Machine-learning estimates, not calculations

When Pm-3m MgAu(111) on Im-3m Na(110) is calculated with estimated r2SCAN+rVV10, the work of separation is 1.34 J/m².
We ran estimated r2SCAN+rVV10 on rhombohedral Y₆WO₁₂(101̄1) grown on trigonal Se(101̄0) and found that its work of separation is 0.77 J/m².
When Fm-3m ZrC(100) on Pm-3m FeNi3(100) is calculated with estimated r2SCAN+rVV10, the work of separation is 3.18 J/m².
When monoclinic LaNbO₄(110) grown on trigonal TiS₂(0001) is calculated with estimated r2SCAN+rVV10, the work of separation is 0.48 J/m².
We ran estimated r2SCAN+rVV10 on I41md TaP(103) on R-3m NaErS2(10-14) (remark: this method failed a lab check: work of separation) and found that its work of separation is 0.61 J/m².
When antifluorite Rh₂P(111) grown on AuCu3-type TmIn₃(100) is calculated with estimated r2SCAN+rVV10, the work of separation is 2.77 J/m².
When hexagonal CdSe(112̄0) grown on rhombohedral BaNiF₆(101̄0) is calculated with estimated r2SCAN+rVV10, the work of separation is 0.5 J/m².
We ran estimated r2SCAN+rVV10 on L12 Ni₃Si(100) grown on cubic SrPd₂(100) and found that its work of separation is 3 J/m².
When hexagonal SrPd₅(112̄1) grown on CsCl-type YbPd(110) is calculated with estimated r2SCAN+rVV10, the work of separation is 2.68 J/m².
When L12 Ni₃Si(100) grown on tetragonal Ba₂Nb₅O₉(001) is calculated with estimated r2SCAN+rVV10, the work of separation is 1.91 J/m².
When cubic CsF(100) grown on orthorhombic BiInO₃(110) is calculated with estimated r2SCAN+rVV10, the work of separation is 0.48 J/m².
When bcc Na(110) grown on tetragonal Zr₂Ni(110) is calculated with estimated r2SCAN+rVV10, the work of separation is 1.22 J/m².
We ran estimated r2SCAN+rVV10 on hexagonal Tc(101̄0) grown on half-Heusler YNiSb(100) (remark: this method failed a lab check: work of separation) and found that its work of separation is 2.79 J/m².
We ran estimated r2SCAN+rVV10 on Cc Cu2SnS3(010) on Fm-3m NdN(100) and found that its work of separation is 1.36 J/m².
When cubic LuPd(110) grown on orthorhombic MgSiN₂(010) is calculated with estimated r2SCAN+rVV10 (remark: this method failed a lab check: work of separation), the work of separation is 2.06 J/m².
When AuCu3-type TmIn₃(100) grown on cubic NaF(100) is calculated with estimated r2SCAN+rVV10 (remark: this method failed a lab check: work of separation), the work of separation is 0.69 J/m².
When tetragonal TaO₂(100) grown on L12 ThRh₃(111) is calculated with estimated r2SCAN+rVV10, the work of separation is 2.32 J/m².
We ran estimated r2SCAN+rVV10 on Fd-3m LiGa(110) on R32 Ni3Se2(01-12) and found that its work of separation is 1.66 J/m².
We ran estimated r2SCAN+rVV10 on I4/m Ga2Te5(121) on P3121 BaZnO2(01-12) and found that its work of separation is 1.01 J/m².
We ran estimated r2SCAN+rVV10 on marcasite-type CuSe₂(010) grown on pyrochlore Bi₂Ir₂O₇(110) and found that its work of separation is 1.37 J/m².
When hexagonal TaS₂(0001) grown on cubic MgAg(100) is calculated with estimated r2SCAN+rVV10, the work of separation is 2.06 J/m².
We ran estimated r2SCAN+rVV10 on orthorhombic PtGe₂(010) grown on Heusler Co₂MnGe(110) and found that its work of separation is 2.82 J/m².
We ran estimated r2SCAN+rVV10 on rhombohedral Pt₂Te₃(0001) grown on cubic Nb₃Ge(110) and found that its work of separation is 2.26 J/m².
We ran estimated r2SCAN+rVV10 on hexagonal AuSn(101̄0) grown on β-ThCl₄(001) (remark: this method failed a lab check: work of separation) and found that its work of separation is 0.27 J/m².
When rhombohedral KYS₂(0001) grown on orthorhombic CaBr₂(010) is calculated with estimated r2SCAN+rVV10, the work of separation is 0.13 J/m².
We ran estimated r2SCAN+rVV10 on cubic AlAs(100) grown on tetragonal PbTiO₃(100) and found that its work of separation is 1.78 J/m².
We ran estimated r2SCAN+rVV10 on Pd(111) on Ti-ended Ti3SiC2(0001) (312 MAX structure) (remark: this method has passed no lab check, and failed one on pairs that react) and found that its work of separation is 5.64 J/m².
When a film of Ir(111) on GeO₂(100) (rutile structure) is calculated with estimated r2SCAN+rVV10 (remark: this method failed a lab check: a work of adhesion's change between two substrates), the work of separation is 1.01 J/m².
When antifluorite Rh₂P(111) grown on hexagonal CdSe(112̄0) is calculated with estimated r2SCAN+rVV10 (remark: this method failed a lab check: work of separation), the work of separation is 1.06 J/m².
When P63/mmc Dy(0001) on Fm-3m K2SiF6(111) is calculated with estimated r2SCAN+rVV10 (remark: this method failed a lab check: work of separation), the work of separation is 0.54 J/m².
We ran estimated r2SCAN+rVV10 on orthorhombic SrNbO₃(010) grown on cubic ZnSe(100) (remark: this method failed a lab check: work of separation) and found that its work of separation is 1.41 J/m².
We ran estimated r2SCAN+rVV10 on hexagonal CaIn₂P₂(101̄0) grown on rock-salt LiI(100) and found that its work of separation is 0.35 J/m².